Formula, Space group, Theory, Transverse wave speed cT [km/s]
Hf3Ag, Pm-3n, ML-r²SCAN, 2.1
orthorhombic ZnNi5, "Cmmm, #65", ML-r²SCAN, 3.1
tetragonal Sc4CoRu, "I422, #97", ML-r²SCAN, 2.1
orthorhombic U2CuAgBi2, "P222_1, #17", ML-r²SCAN+rVV10, 1.7
triclinic SmTlF6, "P-1, #2", ML-r²SCAN, 2.0
rhombohedral MgPd3, "R-3m, #166", ML-r²SCAN, 2.2
cubic LaPtRhGa, "F-43m, #216", ML-r²SCAN, 1.10
trigonal Ba3VNb2O6, "P-3m1, #164", ML-r²SCAN+U, 3.4